crystal, space group, system, method, remark, result
Zn5Cu4Rh, P4/mmm, -, ML-DFT-r2SCAN, -, predicted band gap 0.00 eV
Bi4Ag3LiTeS3F8, Cmcm, "vacancy on the S sublattice, in the growth environment that most promotes this defect", ML-r2SCAN with HSE06 band edges, further charges may be stable, formation energy with Fermi level in mid gap 1.24 eV
Mn2W2V7 (001), C2/m, -, ML-DFT-r2SCAN, -, surface energy 2.85 J/m2
C14H14CdN2O5, P-1, -, ML-PBE0, -, static permittivity 4.32
AlCoCaO4, P4122, -, "ML-r2SCAN, quasi-harmonic to first order", -, mean linear thermal expansion at 300 K by r2SCAN 6.1 10⁻⁶/K
Sc3O4Br, Cmcm, -, ML-DFT-r2SCAN, -, mean electron mass 1.69 m_e
NaGdUO5, P-1, -, ML-DFT-r2SCAN, -, energy of formation -3.27 eV/atom
AlAs0.6875P0.3125/Al0.5625Ga0.4375As on GaAs(001), -, -, ML-HSE06+SOC, this method failed a lab check, electron barrier from the first layer into the second 0.39 eV